These notes report only estimates from a machine-learned model of what the named methods would give, not calculations or measurements. Some random noise has been added.

Going by ML-r2SCAN+rVV10, the relaxed separation work for Cd(0001)/Al-ended Ti2AlN(0001) (211 MAX structure) with 3.7e14 B atoms per square centimetre between film and substrate (remark: this method has passed no lab check, and failed one on pairs that react) should be 0.9 J/m2.
The entry for Nb(110) on baddeleyite-type HfO2(-111) with 1/4 ML of B trapped beneath the film (remark: not checked against measurements) records the ML-r2SCAN separation energy per unit area (after relaxation, impurity kept on the side that minimizes the energy) as 1.7 J/m².
Evaluating the relaxed separation energy per unit area for Pd-ended PdCoO2(0001) (delafossite structure) coated with Mo(110), with an amount of B equivalent to 1/2 ML at the boundary (remark: not checked against measurements) with ML-r2SCAN gives 4.7 J/m2.
In ML-r2SCAN, the work of separation (relaxed, with the impurity staying on whichever surface gives the lower energy) associated with the CoAl(110)/MgO(001) (rock salt structure) interface after the addition of Mg impurities at 3.8e14 cm⁻² (remark: not checked against measurements) is 0.4 J/m2.
System: a film of Fe(110) on BaO-ended cubic perovskite-type BaTiO3(001) with a sheet density of 3.2e14 B atoms per cm² at the interface (remark: not checked against measurements); functional: ML-r2SCAN; work of separation (relaxed, with the impurity staying on whichever surface gives the lower energy): 1.4 J/m².
